Surrogate-model predictions for real and hypothetical materials (not first-principles results)

zirconium disulfide monolayer on a rhenium (101̄0) electrode
functional: ML-r2SCAN+rVV10
W_ad (unrelaxed): 2.69 J m-2

Cs₂Rb₂TiO₄ [P1̄, triclinic]
functional: ML-r2SCAN
high-frequency dielectric constant: 2.94

TlBa₂NbO₆ [Fm3̄m, cubic], at 300 kelvin
functional: ML-r2SCAN
lattice thermal conductivity κ_l in the absence of isotopic disorder: 3.01 W/m·K

a-Te-As-Sb (12 at.% As and 9 at.% Sb, balance Te)
functional: ML-r2SCAN+D3
remark: a learned potential made the glass
formation energy per atom: 0.09 eV per atom

a-Ba₀.₈Ge₀.₂O₁.₂/gallium nitride gate stack
functional: ML-r2SCAN with hybrid band edges
remark: a learned potential made the glass; this method failed a lab check
electron injection barrier: 1.10 eV

GdNbS4 [I41/amd], Gd migration by the vacancy mechanism, charge: 3, path: the easiest
functional: ML-HSE06 on a learned potential's paths
activation energy for migration: 1.46 eV

Ni5Ga3 on diamond(110)
functional: ML-r2SCAN
energy per unit interface area: 4.01 J m-2

cesium hexafluorotantalate [R3̄, rhombohedral]
functional: ML-r2SCAN+rVV10
estimated band-gap energy: 7.12 eV